Estimates, from a fitted model

Columns: ML-estimated bandgap [eV]; ML-estimated bulk modulus [GPa]; ML-estimated high-frequency permittivity; ML-estimated static dielectric constant ε_s; ML-estimated thermal conductivity [W/m·K]
Fe(NCO)$_{2}$ | 3.4, 42.3, 3.23, 6.3, 3.97
Ce$_{0.92}$Zr$_{0.08}$O$_{2}$ (Fm-3m, #225) | 3.2, 204, 5.6, 24.8, 8.4
Ag9AlSe6 | 0.9, 53, 8.5, 15.2, 0.256
LaGaIn$_{2}$P$_{4}$ (F-43m, #216) | 1.3, 70, 10.5, 17.1, 3.08
Pnma SrEr1.25Dy0.75O4 | 5.5, 126, 3.84, 18.4, 1.92
CrGeCuS$_{4}$ | 1.1, 74, 10.1, 14.8, 1.22
AlAs$_{0.1}$P$_{0.9}$ | 2.3, 87, 7.5, 10.0, 25.7
Te$_{3}$Sb$_{2}$Ge | 0.45, 38.6, 42.5, 117, 0.71